Estimated by a model fitted to DFT

Within estimated r2SCAN+rVV10, SrS2(112)/ScF3(100) is found to have a work per unit area to separate the interface into two free surfaces of 1 J m-2.

a Ni(001) coating on CrB-type VB(111) was studied in estimated r2SCAN+rVV10 (remark: this method has passed no lab check, and failed one on pairs that react), where its reversible work per unit area to separate the interface into two free surfaces equals 4.9 J m-2.

HoMg(100)/Ti8C5(01-12) was studied in estimated r2SCAN+rVV10, where its work per unit area to separate the interface into two free surfaces equals 2.3 J m-2.

Within estimated r2SCAN+rVV10, I4/mcm Mo2B(211) on Fm-3m ZrC(100) is found to have a work per unit area to separate the interface into two free surfaces of 3.3 J m-2.

ScPt(111)/FeP2(101) was studied in estimated r2SCAN+rVV10 (remark: this method failed a lab check: work of separation), where its work per unit area to separate the interface into two free surfaces equals 2.8 J m-2.

Within estimated r2SCAN+rVV10, TaB(001)/Y3Ge4(001) is found to have a work per unit area to separate the interface into two free surfaces of 2.8 J m-2.

Within estimated r2SCAN+rVV10, AlB2-type YSi2(10-11)/PtSn(10-10) is found to have a work per unit area to separate the interface into two free surfaces of 1.6 J m-2.

TiTe2(0001)/Dy2O2Te(101) was studied in estimated r2SCAN+rVV10 (remark: this method failed a lab check: work of separation), where its work per unit area to separate the interface into two free surfaces equals 0.4 J m-2.

Within estimated r2SCAN+rVV10, P21/m HfTe3(001) on I4/mmm Gd2BiO2(103) is found to have a work per unit area to separate the interface into two free surfaces of 0.8 J m-2.

Within estimated r2SCAN+rVV10, RbSmS2(0001)/CdAs2(100) is found to have a work per unit area to separate the interface into two free surfaces of 0.7 J m-2.

Mo(110)/NbGa3(101) was studied in estimated r2SCAN+rVV10, where its work per unit area to separate the interface into two free surfaces equals 4 J m-2.

Within estimated r2SCAN+rVV10, P6322 Ni3N(10-11) on Fm-3m InTe(111) is found to have a work per unit area to separate the interface into two free surfaces of 2.5 J m-2.

Pd20Te7(01-12)/BaMoO3(100) was studied in estimated r2SCAN+rVV10, where its work per unit area to separate the interface into two free surfaces equals 1.5 J m-2.

Within estimated r2SCAN+rVV10, a Be(0001) coating on Zr-terminated orthorhombic perovskite-type CaZrO3(010) (remark: this method failed a lab check: a work of adhesion's change between two substrates) is found to have a reversible work per unit area to separate the interface into two free surfaces of 1.5 J m-2.

VRh3(100)/NbAs(001) was studied in estimated r2SCAN+rVV10, where its work per unit area to separate the interface into two free surfaces equals 4.8 J m-2.

ZrSi(001)/CsAuCl3(112) was studied in estimated r2SCAN+rVV10 (remark: this method failed a lab check: work of separation), where its work per unit area to separate the interface into two free surfaces equals 2.1 J m-2.